Values estimated by a neural network for materials that may not exist.

With ML-r²SCAN, we obtain for paired Ba-on-Sr and Sr-on-Ba antisites in monoclinic ordered Ba$_{0.25}$Sr$_{0.75}$ (No. 10) (charge: 0) a formation energy of a close antisite pair of -0.09 eV.

Calculations on the La$_2$Sn$_5$/AlGaN$_2$ (0001) metal-semiconductor junction with ML-r²SCAN yield an interface energy of 0.95 J/m².

With ML-r²SCAN, we obtain for tetragonal Ti$_7$Ba$_5$GeN$_{10}$ (No. 139) a predicted band gap of 0.00 eV.

Calculations on NH4BH4 (Pma2) with ML-r²SCAN+rVV10 yield a shear modulus of 7.7 GPa.

With ML-r²SCAN+rVV10, we obtain for monoclinic WIn$_{23}$As$_8$Te$_{24}$ (No. 8) a predicted band gap of 0.15 eV.

Calculations on rhombohedral Dy$_3$Ir$_7$B$_2$ (dysprosium iridium boride) (No. 166) with ML-r²SCAN yield a ΔH$_f$ of -0.84 eV atom⁻¹.

Calculations on F on O's site in B6O (R-3m) with ML-r²SCAN with HSE06 band edges (remark: further charges may be stable) yield a (1+/0) CTL above the VBM of 2.54 eV.

With ML-r²SCAN+rVV10, we obtain for trigonal Li$_2$Ag$_4$Te$_3$ (lithium silver telluride) (No. 156) a ΔH$_f$ of -0.39 eV atom⁻¹.

Calculations on N vacancy in BeAl2SiN4 (I-42m) with ML-DD-RSH-CAM (remark: further charges may be stable) yield a (1+/0) CTL above the VBM of 4.80 eV.

With ML-r²SCAN+rVV10 with HSE06 band edges, we obtain for CdTe (110) [F$\bar{4}$3m] with a Rh (111) [Fm$\bar{3}$m] overlayer (remark: this method failed a lab check) an n-type barrier height of -0.01 eV.

Calculations on hexagonal Mn-Ga-Li compound Mn$_2$GaLi (No. 194) with ML-PBEsol with spin–orbit coupling yield a resistivity ρ at 300 K of 73 μΩ·cm.

Calculations on tetragonal Rh$_2$LaGeP (No. 129) with ML-r²SCAN (remark: without LO-TO splitting) yield an ω$_{max}$(Γ) of 327 cm-1.

With an ML model of a dielectric-dependent hybrid with spin–orbit coupling, we obtain for NaNbO3/Sr0.5Pb0.5TiO3 on Ba0.5Pb0.5TiO3(001) (remark: this method failed a lab check) a CBO (second layer − the first layer) of 0.31 eV.

With ML-HSE06, we obtain for a (013)-oriented orthorhombic Sc$_2$SeO$_2$ surface (No. 71) (from the bulk band edges) a valence band maximum below the vacuum level of 5.84 eV.

Calculations on a C$_3$Nb/amorphous HfO$_2$ gate stack with ML-r²SCAN (remark: a learned potential made the glass) yield an ideal work of separation with unrelaxed surfaces of 1.46 J/m².

With ML-HSE06, we obtain for In2Ga9WAu3O24 (I4mm) an electronic dielectric constant of 4.13.